# Output of a DFT surrogate for materials that may not exist (not simulated directly)

Ac3NdTm3ZnAsO10 in P4/nmm was studied in ML-PBE0, of the electrons alone, at long wavelengths, where its refractive index n equals 2.17.
Within ML-HSE06, orthorhombic O10Ru3Ti2 in Cmm2, #35 is found to have a refractive index n of 2.92.
monoclinic Ac2O6U in C2/c, #15 was studied in ML-HSE06, where its refractive index n equals 2.04.
Within ML-r2SCAN and r2SCAN+rVV10, rhombohedral MgP2S3Se3 in R3, #146 is found to have a refractive index n of 2.39.
tetragonal Ca3N2OZn in P4/mmm, #123 was studied in ML-PBE0, of the electrons alone, at long wavelengths, where its refractive index n equals 2.16.
Within ML-HSE06, monoclinic Ca5CdO6 in C2/m, #12 is found to have a refractive index n of 1.89.
hexagonal Nd4O13Si3Sr in P63, #173 was studied in ML-r2SCAN, of the electrons alone, at long wavelengths, where its refractive index n equals 1.89.
Within ML-r2SCAN, Ca3HgTe4 in P-43m is found to have a refractive index n of 2.30.
Within ML-r2SCAN, of the electrons alone, at long wavelengths, monoclinic Gd2GeMgO6 in P21, #4 is found to have a refractive index n of 2.01.
SrAg6F8 in R-3 was studied in ML-HSE06, where its refractive index n equals 1.74.
monoclinic AgAs2O8Ta in C2/m, #12 was studied in ML-HSE06, where its refractive index n equals 1.78.
Sr5Cu2O8 in I4/mmm was studied in ML-HSE06, where its refractive index n equals 2.05.
Within ML-r2SCAN, of the electrons alone, at long wavelengths, LiBiS2 in R-3m is found to have a refractive index n of 2.98.
Within ML-r2SCAN+U and PBEsol+U, tetragonal CuFe2SbSe4 in I-42m, #121 is found to have a refractive index n of 3.88.
Within ML-HSE06, AcBiSnSe6 in P-31c is found to have a refractive index n of 3.05.
orthorhombic AsCa2MgSb in Cmc21, #36 was studied in ML-HSE06, where its refractive index n equals 2.86.